Approximate values from a learned model for known or invented materials (not simulated directly):

Crystal; Space group; Method; Electron band mass [m₀]
Ba3Ge2Al6O16; P-1, No. 2; ML-DFT (r2SCAN); 0.4
Sn3Te2Se; Pnma, No. 62; ML-r2SCAN+rVV10; 0.24
H3C10S2N4O4F3; P-1, No. 2; ML-r2SCAN+rVV10; 7
SrPF5; Pbcm, No. 57; ML-DFT (r2SCAN); 1.4
Na2PtS2; R-3c, No. 167; ML-DFT (r2SCAN); 0.6
LaAl2GaO6; Pna21; ML-DFT (r2SCAN); 0.5
Rb3CoH6; Pnma; ML-DFT (r2SCAN); 1.2
C49H26; P1, No. 1; ML-r2SCAN+rVV10; 5
Cs2RbBi2Cl9; P321; ML-r2SCAN+rVV10; 0.7
CsKPtI6; C2/c, No. 15; ML-r2SCAN+rVV10; 2.1
Rb4V2O5S2; C2/m, No. 12; ML-DFT (r2SCAN); 4
C17H11LaO11; P31c; ML-DFT (r2SCAN); 8